Machine-learning estimates, not calculations

[estimated hybrid DFT (HSE06)] ordered zinc-blende SiGe, iron interstitial migration, 2+ charge state: migration barrier = 0.73 eV
[surrogate hybrid DFT (HSE06)] α-Al2O3 (space group R-3c), Br on O's site next to La on Al's site: pairing energy (isolated defects minus complex) for Br_O′ + La_Al× -> (Br_O-La_Al)′ = 0.91 eV
[surrogate hybrid DFT (HSE06)] wurtzite BeO, pair made of scandium at the beryllium position and iodine at the oxygen position: pairing energy (isolated defects minus complex) for EF at the VBM = -0.95 eV
[ML-hybrid DFT (HSE06)] 4H-SiC (space group P63mc), pair made of vanadium at the carbon position and magnesium at the silicon position: pairing energy (isolated defects minus complex) for Mg_Si× + vanadium_C• -> (Mg_Si-vanadium_C)• = 2.17 eV
[ML-estimated hybrid DFT (HSE06)] tetragonal SnO, pair made of barium at the tin position and aluminum at the tin position: pairing energy (isolated defects minus complex) for neutral pair from neutral constituents = 0.18 eV
[ML-estimated hybrid DFT (HSE06)] wurtzite AlN (space group P63mc), Be on Al's site next to Sn on Al's site: pairing energy (isolated defects minus complex) for neutral pair from neutral constituents = 4.39 eV
[ML-predicted hybrid DFT (HSE06)] monoclinic Ga2O3, pair made of arsenic at the oxygen position and aluminum at the gallium position (remark: shallow levels aren't counted): (5+/3+) charge transition level above the VBM = 1.07 eV
[ML-hybrid DFT (HSE06)] tungstenite (WS2) (space group P63/mmc), pair made of yttrium at the tungsten position and titanium at the tungsten position: pairing energy (isolated defects minus complex) for Ti_W× + Y_W′ -> (Ti_W-Y_W)′ = 0.44 eV
[estimated hybrid DFT (HSE06)] monoclinic ZnGaInO4 (space group P2/m), pair made of a missing gallium atom and yttrium at the gallium position, ordered arrangement of the alloy atoms: pairing energy (isolated defects minus complex) for Y_Ga× + V_Ga′′ -> (Y_Ga-V_Ga)′′ = 0.56 eV
[surrogate hybrid DFT (HSE06)] alpha-quartz SiO2 (space group P3221), pair made of potassium at an interstitial site and potassium at an interstitial site: pairing energy (isolated defects minus complex) for K_i′ + K_i• -> (K_i-K_i)× = 2.11 eV
[ML-estimated hybrid DFT (HSE06)] hexagonal La2O3, pair made of yttrium at the lanthanum position and beryllium at the lanthanum position: pairing energy (isolated defects minus complex) for neutral pair from neutral constituents = 0.1 eV
[surrogate hybrid DFT (HSE06)] 2H-MoS2 (space group P63/mmc), F on S's site next to Re on Mo's site (remark: shallow levels aren't counted): (+/0) charge transition level above the VBM = 0.53 eV
[ML-predicted hybrid DFT (HSE06)] ferroelectric orthorhombic HfO2, pair made of potassium at an interstitial site and tungsten at the hafnium position: pairing energy (isolated defects minus complex) for neutral pair from neutral constituents = 1.46 eV
[ML-predicted hybrid DFT (HSE06)] α-quartz GeO2, diffusion of the I_O-V_O complex, 3+ charge state: migration barrier = 3 eV
[ML-estimated hybrid DFT (HSE06)] wurtzite GaN, pair made of titanium at the gallium position and cadmium at the gallium position: pairing energy (isolated defects minus complex) for Cd_Ga× + Ti_Ga• -> (Cd_Ga-Ti_Ga)• = 0.25 eV
[ML-predicted hybrid DFT (HSE06)] rhombohedral AlLaO3, pair made of a missing lanthanum atom and scandium at the lanthanum position: pairing energy (isolated defects minus complex) for EF at the VBM = 0.27 eV
[ML-estimated DFT (r2SCAN)] diamond-cubic Ge, cobalt interstitial migration, 2+ charge state: migration barrier = 0.39 eV
[surrogate DFT (r2SCAN)] Y2O3 (space group Ia-3), I migration by the vacancy mechanism, bixbyite, on O's site, paired with a vacancy of O, charge +3: migration barrier = 2.24 eV
[surrogate hybrid DFT (HSE06)] h-BN (space group P63/mmc), W on B's site next to interstitial F: pairing energy (isolated defects minus complex) for EF at the CBM = 0.53 eV
[ML-predicted hybrid DFT (HSE06)] CuAu-I ordered GaInAs2, pair made of tellurium at the arsenic position and germanium at the indium position, ordered arrangement of the alloy atoms: pairing energy (isolated defects minus complex) for EF at the VBM = -0.44 eV
[ML-hybrid DFT (HSE06)] monoclinic ZrO2 (space group P21/c), pair made of germanium at the zirconium position and iron at the zirconium position (remark: shallow levels aren't counted): (2+/+) charge transition level above the VBM = 0.42 eV
[ML-DFT (r2SCAN)] orthorhombic Si2N2O, gold interstitial migration, neutral charge state: migration barrier = 0.6 eV
[ML-DFT (r2SCAN)] zinc-blende AlAs, diffusion of the N_As-V_As complex, 2- charge state: migration barrier = 2.78 eV
[ML-estimated hybrid DFT (HSE06)] zinc-blende ZnS, pair made of yttrium at the zinc position and aluminum at the zinc position (remark: shallow levels aren't counted): (2+/0) charge transition level below the CBM = 0.59 eV